Estimated by a model fitted to DFT

Within ML-predicted r2SCAN+rVV10, tetragonal NbGa3 (001)/tetragonal BaCu2O2 (001) (remark: this method failed a lab check: work of separation) is found to have a work of separation W_sep of 1.25 J/m2.

hexagonal RhTe (10-10)/monoclinic Gd3BiO3 (100) was studied in ML-predicted r2SCAN+rVV10 (remark: this method failed a lab check: work of separation), where its work of separation W_sep equals 1.21 J/m2.

orthorhombic Rb2Se3 (110)/tetragonal SrWO4 (101) was studied in ML-predicted r2SCAN+rVV10, where its work of separation W_sep equals 0.5 J/m2.

orthorhombic Pd3S (110)/orthorhombic CuSe2 (010) was studied in ML-predicted r2SCAN+rVV10, where its work of separation W_sep equals 1.57 J/m2.

Within ML-predicted r2SCAN+rVV10, rhombohedral PdCoO2 (01-15)/hexagonal CdSe (11-20) (remark: this method failed a lab check: work of separation) is found to have a work of separation W_sep of 1.33 J/m2.

P4/mbm Ta3B2(111) on Pnma BaI2(001) was studied in ML-predicted r2SCAN+rVV10 (remark: this method failed a lab check: work of separation), where its work of separation W_sep equals 0.97 J/m2.

Within ML-predicted r2SCAN+rVV10, Fm-3m NbC(100) on P-3m1 SrMg2As2(0001) (remark: this method failed a lab check: work of separation) is found to have a work of separation W_sep of 0.93 J/m2.

hexagonal NbGe2 (0001)/hexagonal TaGe2 (0001) was studied in ML-predicted r2SCAN+rVV10, where its work of separation W_sep equals 4.15 J/m2.

cubic ErMg (111)/orthorhombic YFeO3 (110) was studied in ML-predicted r2SCAN+rVV10 (remark: this method failed a lab check: work of separation), where its work of separation W_sep equals 3.3 J/m2.

Within ML-predicted r2SCAN+rVV10, R-3m Y2C(0001) on R-3m KYS2(10-11) (remark: this method failed a lab check: work of separation) is found to have a work of separation W_sep of 0.94 J/m2.

Within ML-predicted r2SCAN+rVV10, the Ti-terminated aluminium diboride-structured TiB2 (0001)/Re (0001) interface (remark: this method has passed no lab check, and failed one on pairs that react) is found to have a work of separation W_sep of 5.61 J/m2.

Within ML-predicted r2SCAN+rVV10, monoclinic BaBiO3 (001)/rhombohedral B6As (01-12) is found to have a work of separation W_sep of 2.14 J/m2.

tetragonal W2B (001)/cubic Rh (100) was studied in ML-predicted r2SCAN+rVV10, where its work of separation W_sep equals 6.86 J/m2.

Within ML-predicted r2SCAN+rVV10, Fd-3m LaRu2(111) on Fm-3m Cu(111) is found to have a work of separation W_sep of 2.54 J/m2.

Within ML-predicted r2SCAN+rVV10, hexagonal Co (10-10)/cubic SrO (100) (remark: this method failed a lab check: work of separation) is found to have a work of separation W_sep of 0.85 J/m2.

Within ML-predicted r2SCAN+rVV10, cubic ZnSe (111)A/trigonal SrMg2As2 (0001) is found to have a work of separation W_sep of 0.73 J/m2.